A fitted model's guesses

When interstitial Ag in Ag2SiSe3 (space group P2_1/c, no. 14) is calculated with ML-HSE06 (remark: further charges may be stable), the transition level above valence band (+1/0) is 1.7 eV.
We ran ML-HSE06 on the (10-10) BiInS2 surface (space group P3m1, no. 156) (from the bulk band edges) and found that its ionization potential is 5.0 eV.
We ran ML-r²SCAN+rVV10 on bilayer Li2WS4 (remark: this method failed a lab check) and found that its work of separation is 0.18 J/m².
When Pmc21 InGaN2(010) [wurtzite (10-10)] on Immm CsS(101) is calculated with ML-r²SCAN+rVV10 with HSE06 band edges, the valence offset (film less substrate) is 0.3 eV.
We ran ML-r²SCAN+rVV10 on the (10-1) surface of In3SbS3 (space group Pm) and found that its surface energy is 0.4 J/m2.
We ran ML-r²SCAN with HSE06 band edges on an OsO2 contact to β-Ga2O3 (-201) (remark: this method failed a lab check) and found that its electron barrier is 1.4 eV.
We ran ML-r²SCAN on the Nb–Y antisite pair in Y3Nb4 (space group Cmcm, no. 63) (charge: 0) and found that its energy to exchange two nearby atoms is 1.3 eV.
We ran ML-HSE06 on the (20-1) surface of Lu2SiO5 (space group C2/c) (from the bulk band edges) and found that its ionization potential is 7.8 eV.
When Na2NiO3 (space group Cmce, no. 64) is calculated with ML-r²SCAN, the bulk modulus is 100 GPa.
When amorphous Ge54Se25Te21 is calculated with ML-r²SCAN+rVV10 (remark: a learned potential made the glass), the formation energy is 0.0 eV/atom.
When P63mc BeO(0001)A on R-3m Bi2Se3(0001) is calculated with ML-r²SCAN+rVV10 with HSE06 band edges, the valence offset (film less substrate) is -2.6 eV.
We ran ML-r²SCAN on the (113) Cs4Cu2BiP surface (space group Amm2, no. 38) (from the bulk band edges) and found that its ionization potential is 2.1 eV.